Estimates only: a machine-learned model predicted what each named method would give, and no value below is a calculation or measurement. Some random noise has been added.

According to estimated r2SCAN, the relaxed separation work for the Sn(100)/ZnO(10-10) (wurtzite structure) stack with Mn at 1.08 monolayer coverage between the layers (remark: not checked against measurements) equals about 0.9 J/m2.
We report the estimated r2SCAN relaxed work of separation (impurity left on the energetically preferred surface) for the Na(110)-on-B-ended rhombohedral MoB2-type MoB2(0001) interface carrying H at 1.33 monolayer coverage (remark: not checked against measurements) as 1.04 J/m2.
Entry for Tl(0001) in contact with O-ended PtCoO2(0001) (delafossite structure) across an interface containing 5.6 atoms/nm² of Cl (remark: not checked against measurements): estimated r2SCAN relaxed work of adhesion = 1.7 J/m².
The estimated r2SCAN+rVV10 functional places the relaxed adhesion energy (work per area to split the interface, minimized over which surface keeps the impurity) for the Cu3Au(111)/Ni2Si(101) (Co2Si structure) junction incorporating B at an areal density of 2.1 nm^-2 (remark: this method has passed no lab check, and failed one on pairs that react) at 3.33 J/m².
Within estimated r2SCAN, the relaxed work of separation for Pt(001) deposited over O at 6.7 atoms per nm² on berlinite-type GaPO4(01-12) (remark: not checked against measurements) comes to 0.1 J/m2.
In this work, the relaxed work of adhesion for Pt(111) in contact with andalusite-type Al2SiO5(001) across an interface containing Ti at 13.1 atoms per nm² (remark: not checked against measurements) at the estimated r2SCAN level is 1.1 J/m².
